Neural-network predictions (not simulated directly):

With ML-r2SCAN+U, with HSE06's ε∞, we obtain for the gallium vanadium oxide Ga3V5O12 (space group I2_12_12_1) an εs of 12.1.
With ML-r2SCAN and HSE06, we obtain for BaLaCuO2(AlO3) (space group P4bm) an εs of 18.1.
Calculations on Ga3Tc2B3O16 (space group P1) with ML-r²SCAN yield an εs of 7.2.
Calculations on RbSb3O8 (space group C2/c) with ML-r²SCAN yield an εs of 9.7.